Formula	Symmetry	Case	Functional	Remark	Result
La3NiPt2	P21/m	-	ML-r2SCAN+rVV10	-	predicted band gap 0.00 eV
InAs0.1875P0.75Sb0.0625/Ga0.0625In0.9375P heterojunction, strained to InP (001)	-	-	ML-HSE06 + SOC	this method failed a lab check	electron barrier from the first layer into the second 0.15 eV
As2Rb3B3	P4mm	-	ML-DFT-r2SCAN	-	predicted band gap 1.79 eV
a-C22H5N8Si65 (2.580 g/cc)	-	-	ML-r2SCAN+rVV10	a learned potential made the glass	formation energy 0.06 eV/atom
ScIr2/β-Ga2O3(100) interface	-	-	ML-r2SCAN with HSE06 band edges	this method failed a lab check	electron barrier 0.25 eV
amorphous P0.8Tm0.2O2.3 on 4H-SiC	-	-	ML-r2SCAN with hybrid band edges	a learned potential made the glass; this method failed a lab check; 4f levels left out	electron barrier 4.20 eV
KSiON	Cmce	-	ML-r2SCAN+U, with HSE06's ε∞	-	static dielectric constant 7.7
CsNa6ScU3O14	C2	-	ML-DFT-HSE06	-	static dielectric constant 11.4
K2MnCr2S6	C2/m	-	ML-G0W0 with spin-orbit coupling	-	predicted band gap 1.68 eV
Sc5Si3/Ga2AsP(001) interface	-	-	ML-DFT-r2SCAN	-	interface energy -0.55 J/m²
RaGeSe2	F-43m	temperature: 300	ML-r2SCAN+rVV10	-	mean lattice thermal conductivity with one isotope of each element at 300 K by the Boltzmann equation in r2SCAN 0.74 W/(m K)
Mn4RhAl	Amm2	(010) surface	ML-DFT-r2SCAN	-	surface energy 1.80 J/m2